ML-r2SCAN+rVV10 predicts that Au(111)/KBr(110) (remark: this method failed a lab check) has a separation work of 0.44 J/m².
ML-r2SCAN+rVV10 predicts that Mg(0001)/NaCl(110) (remark: this method failed a lab check) has a separation work of 0.30 J/m².
ML-r2SCAN+rVV10 predicts that W(110)/AlF3(10−10) (remark: this method failed a lab check) has a separation work of 0.62 J/m².
ML-r2SCAN+rVV10 gives TiN(001) on B-ended HfB2(0001) (aluminium diboride structure) (remark: this method failed a lab check) a separation work of 2.95 J/m².
ML-r2SCAN+rVV10 gives Cu(001) on LaOCl(001) (matlockite structure) (remark: this method failed a lab check) a separation work of 0.49 J/m².
ML-r2SCAN+rVV10 gives Sb(0001)/IrO2(110) (remark: this method failed a lab check) a separation work of 1.68 J/m².
ML-r2SCAN+rVV10 gives Ca(001)/MgTiO3(10−14) (remark: this method failed a lab check) a separation work of 1.38 J/m².
ML-r2SCAN+rVV10 gives Bi(0001)/RuO2(100) (remark: this method failed a lab check) a separation work of 0.78 J/m².
ML-r2SCAN+rVV10 predicts that Pb(001)/NaCl(001) (remark: this method failed a lab check) has a separation work of 0.22 J/m².
ML-r2SCAN+rVV10 predicts that CuAu(101)/BaF2(111) (remark: this method failed a lab check) has a separation work of 0.48 J/m².
ML-r2SCAN+rVV10 predicts that Ta(110)/ScN(001) (remark: this method failed a lab check) has a separation work of 2.22 J/m².
ML-r2SCAN+rVV10 predicts that Pt(111)/NaTaO3(001) (remark: this method failed a lab check) has a separation work of 0.97 J/m².